Estimated by a model fitted to DFT

Within estimated DFT-r2SCAN, Bi migration by the interstitial mechanism in HfZrO4 (Pc) (ordered ferroelectric, charge +3) is found to have a migration barrier of 1.91 eV.
Mnᵢ migration in LiTaO₃ (R3c) (rhombohedral, net charge 0) was studied in ML-DFT-HSE06, where its migration barrier equals 0.98 eV.
Silicon-vacancy-assisted migration of silicon-site chromium in SiC (P6₃mc) (4H, net charge 0) was studied in ML-DFT-r2SCAN, where its migration barrier equals 5.29 eV.
Pt migration by the interstitial mechanism in GeO2 (P42/mnm) (rutile, charge +2) was studied in surrogate DFT-r2SCAN, where its migration barrier equals 1.13 eV.
Interstitial vanadium diffusion in La₂O₃ (P-3m1) (hexagonal, singly positive) was studied in ML-predicted DFT-r2SCAN, where its migration barrier equals 1.34 eV.
Within ML-predicted DFT-r2SCAN, Niᵢ migration in InP (net charge 0) is found to have a migration barrier of 0.7 eV.
Hfᵢ migration in Sc₂O₃ (Ia-3) (bixbyite, doubly positive) was studied in estimated DFT-r2SCAN, where its migration barrier equals 2.35 eV.
Pd migration by the interstitial mechanism in Al2O3 (C2/m) (θ-phase, charge +1) was studied in ML-estimated DFT-r2SCAN, where its migration barrier equals 0.36 eV.
Within surrogate DFT-r2SCAN, Reᵢ migration in ZrO₂ (P4₂/nmc) (tetragonal, triply positive) is found to have a migration barrier of 2.46 eV.
Within ML-predicted DFT-r2SCAN, Y migration by the vacancy mechanism in ZnTe (F-43m) (zinc-blende, on Zn's site, paired with a vacancy of Zn, charge -1) is found to have a migration barrier of 1.48 eV.
Within ML-DFT-r2SCAN, Snᵢ migration in In₂O₃ (Ia-3) (bixbyite, doubly positive) is found to have a migration barrier of 1.41 eV.
S migration by the interstitial mechanism in SnO2 (P42/mnm) (rutile, charge -2) was studied in ML-DFT-r2SCAN, where its migration barrier equals 0.6 eV.